Neural-network predictions for possibly hypothetical materials (not simulated directly):

[ML-r2SCAN] Ba2LaZn6 [P6/mmm]: interband contribution to ε_2 at 1 eV = 34.8
[ML-r2SCAN shifted to the HSE06 gap + spin-orbit coupling] BBrTe [P21/c]: energy at which direct absorption first reaches 10 per micrometre = 3.22 eV
[ML-r2SCAN] Gd2O4SeSi [Pbcm]: high-frequency edge of the phonon DOS = 997 cm⁻¹
[ML-r2SCAN] C4HfNi3Ta2 [P-3m1]: single-crystal elastic constant C12 = 165 GPa
[ML-r2SCAN] Ca2MgPdSr [P4/mmm]: unscreened Drude plasma frequency ħω_p = 3.65 eV
[ML-r2SCAN] SrCaTiO4 [I4mm]: formation enthalpy with spin-orbit coupling = -3.33 eV/atom
[ML-r2SCAN] AlLi [C2/m]: plasma frequency along the direction where it is highest = 4.90 eV
[ML-r2SCAN+U] AlNiO3 [P21/m]: separation of the two highest valence bands in the VBM spin channel = 0.026 eV